Estimates, from a fitted model

For each compound: ML-estimated band-gap energy [eV]; ML-estimated formation enthalpy [eV/atom]; ML-estimated bulk modulus [gigapascals]; ML-estimated indentation hardness [GPa]
K₂Ti₃BS₄ (I4/mmm, No. 139) is 0.82, -1.43, 53, 4.14
Ce₂Br₅ is 2.27, -2.24, 25, 1.10
AsP₂N₀.₃₅O₆.₆₅ is 5.03, -1.98, 32, 3.97
DyTlGeS₄ is 2.52, -1.15, 34, 1.91
ZrO₃ is 4.65, -2.89, 140, 8.7
Ba₀.₄Sr₀.₆CuBiSe₃ is 0.93, -0.97, 42, 1.46
GaSnAsSe is 0.74, -0.42, 40, 2.58
Sn₀.₂Pb₀.₈Se₀.₆₇S₀.₃I₀.₀₃ is 0.37, -0.48, 46, 0.59
Sn₀.₉₅Zn₀.₀₅Te is 0.28, -0.30, 38, 0.58
KSrAs0.8P0.2S4 is 2.95, -1.21, 24, 1.32
CsNb0.05Ta0.95O3 is 3.71, -2.86, 70, 5.4
Bi2Se2.7S0.3 is 0.42, -0.30, 42, 1.12
Pb₀.₉₆Sr₀.₀₄S is 0.51, -0.56, 53, 0.69
ZnTe₀.₀₃S₀.₉₇ is 3.48, -1.04, 77, 2.00
H₂La₂O₅Sr₃ is 3.68, -2.74, 76, 4.34
Tl₄Pt₃PbCl₆I₁₂ is 1.26, -0.56, 16, 0.70